| Formula | Space group | Case | Functional | Mode-heat-capacity-weighted average anharmonic linewidth as a percentage of frequency |
|---|---|---|---|---|
| Sr10ZnTe4O20 | I4/m | at 300 K | ML-r2SCAN meta-GGA | 6.17 |
| triclinic NdMnO5As | #2 | T = 300 K | ML-r2SCAN+U | 2.42 |
| BaZn2N2 | P4/nbm | at 300 K | ML-r2SCAN meta-GGA | 3.37 |
| tetragonal La2NSeF | #119 | T = 300 K | ML-r2SCAN meta-GGA | 2.14 |
| rhombohedral AgMgB9O15 | #161 | T = 300 K | ML-r2SCAN meta-GGA | 4.19 |
| cubic NbTaAg6Se8 | #216 | T = 300 K | ML-r2SCAN meta-GGA | 4.12 |
| Ba3InN3 | Cmcm | at 300 K | ML-r2SCAN meta-GGA | 4.98 |
| rhombohedral TaCu3TeS3 | #160 | T = 300 K | ML-r2SCAN+rVV10 | 2.05 |
| monoclinic OsSr3LiO6 | #5 | T = 300 K | ML-r2SCAN meta-GGA | 4.59 |
| monoclinic MnNiSrF6 | #4 | T = 300 K | ML-r2SCAN+U | 5.69 |
| tetragonal VIrO4 | #141 | T = 300 K | ML-r2SCAN+U | 1.29 |
| orthorhombic ordered Sn0.5Ge0.5Se | #35 | T = 300 K | ML-r2SCAN+rVV10 | 2.14 |
| Ba3CdUS6 | R-3c | at 300 K | ML-r2SCAN+rVV10 | 3.12 |
| CuCr5O12 | P-1 | at 300 K | ML-r2SCAN+U+rVV10 | 1.62 |
| SrPb4Se5 | R-3m | at 300 K | ML-r2SCAN+rVV10 | 5.45 |
| triclinic AlSnO4Rh | #2 | T = 300 K | ML-r2SCAN+U | 1.12 |